Predictions of a model fitted to DFT (not simulated directly)

ML-r2SCAN+rVV10 run on CsInGa2Te2Se2 [Cmcm] finished: electron effective mass m_e* along the c direction = 0.38 m_e
ML-r2SCAN run on tetragonal Zr4S5N2 [No. 108] finished: electron effective mass m_e* along the c direction = 1.30 m_e
ML-r2SCAN run on Cs2NaAuOF5 [I4mm] finished: electron effective mass m_e* along the c direction = 9.2 m_e
ML-r2SCAN run on monoclinic FrTlF2 [No. 12] finished: electron effective mass m_e* along the c direction = 0.64 m_e
ML-r2SCAN+U run on SbAsO4 [Pnma] finished: electron effective mass m_e* along the c direction = 1.27 m_e
ML-r2SCAN+rVV10 run on LiAsUO4 [Imma] finished: electron effective mass m_e* along the c direction = 12.8 m_e
ML-r2SCAN run on tetragonal Na2TlAgSbF12 [No. 115] finished: electron effective mass m_e* along the c direction = 7.2 m_e
ML-r2SCAN+rVV10 run on tetragonal Ca4SiP4 [No. 137] finished: electron effective mass m_e* along the c direction = 0.92 m_e
ML-r2SCAN run on monoclinic K2Ca8Ac3B3O18 [No. 4] finished: electron effective mass m_e* along the c direction = 0.58 m_e
ML-r2SCAN+rVV10 run on monoclinic KGaP2S7 [No. 5] finished: electron effective mass m_e* along the c direction = 1.94 m_e
ML-r2SCAN run on hexagonal Ho3TlSiSe7 [No. 173] finished: electron effective mass m_e* along the c direction = 0.76 m_e
ML-r2SCAN run on trigonal Fr3Nd(AsO4)2 [No. 164] finished: electron effective mass m_e* along the c direction = 0.45 m_e
ML-r2SCAN+U run on orthorhombic barium nickel fluoride [No. 36] finished: electron effective mass m_e* along the c direction = 15.8 m_e
ML-r2SCAN+U run on LTT Nd2NiO4 finished: electron effective mass m_e* along the c direction = 0.67 m_e
ML-r2SCAN run on Li3TaO4 [Pnma] finished: electron effective mass m_e* along the c direction = 0.76 m_e
ML-r2SCAN+rVV10 run on monoclinic Rb4Na12As3P9 [No. 5] finished: electron effective mass m_e* along the c direction = 0.99 m_e
ML-r2SCAN+U run on Bi3CaCoO6 [R-3c] finished: electron effective mass m_e* along the c direction = 1.07 m_e
ML-r2SCAN run on orthorhombic KPbF5 [No. 74] finished: electron effective mass m_e* along the c direction = 1.06 m_e
ML-r2SCAN+U run on hexagonal BaVCu2WO8 [No. 190] finished: electron effective mass m_e* along the c direction = 5.5 m_e
ML-r2SCAN+rVV10 run on triclinic Ba4Sr12P8IBr4Cl3 [No. 1] finished: electron effective mass m_e* along the c direction = 0.48 m_e
ML-r2SCAN+rVV10 run on rhombohedral CsPt2S3 [No. 166] finished: electron effective mass m_e* along the c direction = 1.20 m_e
ML-r2SCAN run on NaLi3Pt4Rh4O16 [I4] finished: electron effective mass m_e* along the c direction = 3.6 m_e
ML-r2SCAN+rVV10 run on rhombohedral Cs4BeSb3P8 [No. 166] finished: electron effective mass m_e* along the c direction = 0.93 m_e
ML-r2SCAN+rVV10 run on Ga2Te5 [I4/m] finished: electron effective mass m_e* along the c direction = 0.43 m_e